Surrogate-model predictions

The Zn-on-Sn substitution with the Ca-on-Sn substitution as its nearest neighbour in rutile SnO2 (space group P42/mnm) was studied in estimated HSE06, where its Fermi-level-dependent binding energy at the valence band's top equals 1 eV.